Machine-learning estimates for real and hypothetical materials

We ran ML-HSE06 on CsInSb4 [C2/c] and found that its predicted band gap is 0.96 eV.

We ran ML-HSE06 on Zr6N5 [I4/mmm, no. 139] and found that its predicted band gap is 0.00 eV.

We ran ML-HSE06 on Nb3Ga2P10Au4 [R3m, no. 160] and found that its predicted band gap is 0.00 eV.

We ran ML-HSE06 on La2Ti3O9 [P-1] and found that its predicted band gap is 4.32 eV.

When Ga7InLi8Te16 [P-4, no. 81] is calculated with ML-HSE06, the predicted band gap is 2.37 eV.

We ran ML-HSE06 on NpTlRb2F8 [P2_1, no. 4] and found that its predicted band gap is 2.70 eV.

We ran ML-HSE06 on C8H8Cl2CoN4S2 [C2/c, no. 15] and found that its predicted band gap is 3.31 eV.

We ran ML-HSE06 on Bi2Te3 [P63/mmc] and found that its predicted band gap is 0.77 eV.